Estimates, from a fitted model

For each compound: ML-estimated band gap [eV]; ML-estimated highest zone-centre phonon frequency [cm⁻¹]; ML-estimated volume per atom [Å³ per atom]; ML-estimated thermal conductivity κ [W/(cm K)]
Ca3Cu5Ge9O26 = 2.9, 853, 10.99, 0.0344
In$_{2}$Hg$_{3}$Te$_{6}$ = 0.72, 170, 33.5, 0.0079
Na$_{2}$Co(GeSe$_{3}$)$_{2}$ = 1.8, 319, 25.6, 0.0102
Cd(YTe$_{2}$)$_{2}$ = 1.2, 186, 33.8, 0.0137
Cl$_{6}$Pb$_{4}$S = 3.1, 267, 26.7, 0.00439
Rb0.75K0.25ErGeS4 (Pnma) = 3.0, 428, 25.8, 0.0117
CuAl$_{0.3}$In$_{0.7}$Te$_{2}$ = 1.3, 300, 28.8, 0.0251
SnPbSe$_{3}$ = 0.66, 202, 26.7, 0.0074
SrFe$_{2}$S$_{4}$O$_{12}$ (P2/c, monoclinic) = 3.3, 1164, 13.57, 0.0219
Sc$_{2}$ReTe$_{5}$ = 0.16, 256, 27.1, 0.0198
CuPbSbSe2.5S0.5 = 0.9, 282, 25.0, 0.00491
NaNb0.5Ta0.5N2 = 1.9, 739, 11.91, 0.053
Rb3Se2BrO7 = 4.6, 866, 19.88, 0.0091
Mn2TeS (P63mc) = 2.5, 317, 24.5, 0.0226
Sr$_{0.06}$Ca$_{2.94}$WO$_{6}$ = 3.7, 821, 12.94, 0.0251
Sb$_{1.54}$As$_{0.46}$Se$_{2.8}$S$_{0.2}$ = 1.2, 275, 26.5, 0.0066
SbAsSe3 = 1.3, 253, 25.9, 0.0078
Ba$_{3}$Yb$_{2}$(AsS$_{4}$)$_{4}$ (Pbcn, orthorhombic) = 2.0, 463, 25.4, 0.0103
ZnBa$_{3}$(SeCl$_{2}$)$_{2}$ = 3.7, 262, 29.1, 0.0081
CoEuO$_{2}$ = 1.3, 480, 13.31, 0.0395
KAsS$_{3}$ (P2$_{1}$/c, monoclinic) = 2.4, 449, 26.5, 0.0141
Rb2SrGeS4 = 3.7, 413, 28.2, 0.0097
SrSF = 2.8, 506, 19.68, 0.0206
CsHg0.82Ge0.18Br3 = 2.4, 232, 36.1, 0.00297
Dy$_{4}$SI$_{10}$ = 3.2, 230, 38.6, 0.0064
InAsS = 1.2, 309, 22.0, 0.0252
CeSe0.7S0.3F = 2.1, 329, 20.0, 0.0219
Mn0.82Zn0.18Ga2Se4 = 2.5, 265, 24.7, 0.0249
RbPd2AlBr2O3 = 2.3, 847, 22.5, 0.0258
DyCd$_{3}$Sb$_{3}$ = 0.27, 171, 29.0, 0.0152
AgIn2LiMg3Se7 = 2.2, 359, 25.6, 0.0138
Si$_{18}$H$_{14}$Se$_{2}$S$_{2}$N$_{2}$ = 2.0, 2033, 17.28, 0.0389